Al₃Sc₃GeAs₅ (P2₁, monoclinic) by ML-r²SCAN → estimated band gap 0.00 eV
Pd₇Mg (Fm3̄m, cubic) by ML-r²SCAN → shear modulus 51 GPa